Wherever a method is named below, the value is a machine-learned estimate of what it would give, not a calculation or measurement. Some random noise has been added.

The segregation energy (negative when the best interface site is more stable than a site inside the semiconductor) that ML-r2SCAN assigns to the Rh/Ge(001) heterointerface hosting one P atom in place of a host Ge atom (remark: an idealized interface) is about -1.4 eV.
For the segregation energy (dopant energy at the best interface site minus that inside the semiconductor) of an interface between C49-TiSi2 and SiGe(001) containing the P_Si substitutional defect (remark: an idealized interface), ML-r2SCAN yields about -2.2 eV.
The segregation energy (energy change on moving the dopant from inside the semiconductor to its most stable interface site) obtained with ML-r2SCAN for one As atom in place of a host Si atom where YB2 meets Si(111) (remark: an idealized interface) is about -1.0 eV.
In the ML-r2SCAN description of the Au/Ge(111) heterointerface hosting the As-on-Ge substitution (remark: an idealized interface), the best-site segregation energy (interface minus semiconductor interior) is about -0.95 eV.
The predicted segregation energy (dopant energy at the best interface site minus that inside the semiconductor) for the O_i defect at the boundary between Si(110) and a film of Ir (remark: an idealized interface), using ML-r2SCAN, is -0.7 eV.
Note that the ML-r2SCAN segregation energy (final minus initial energy as the dopant leaves the semiconductor interior for the best interface site) for S at a site normally held by Si at the interface of Si(001) with an overlayer of YGe (remark: an idealized interface) is about -3.1 eV.
The ML-r2SCAN data give the segregation energy (final minus initial energy as the dopant leaves the semiconductor interior for the best interface site) for Si occupying one Ge site at the boundary between Ge(111) and a film of ZrGe2 (remark: an idealized interface) as about -0.20 eV.
For C at an interstitial site at the Pd/SiGe(001) interface (remark: an idealized interface), ML-r2SCAN gives the interfacial segregation energy as about -2.2 eV.
The dopant segregation energy (positive if the dopant prefers the semiconductor interior to every interface site) for one Mn atom in an interstitial position in the interfacial region of EuSi2/Si(001) (remark: an idealized interface), according to ML-r2SCAN, is -2.3 eV.
The predicted segregation energy (dopant energy at the best interface site minus that inside the semiconductor) for interstitial W at the interface between NiSb and Ge(001) (remark: an idealized interface), using ML-r2SCAN, is -2.9 eV.
If you need the segregation energy (negative when the best interface site is more stable than a site inside the semiconductor) for the Fe interstitial at the interface of ScRu on Si(001) (remark: an idealized interface), ML-r2SCAN gives -2.3 eV.
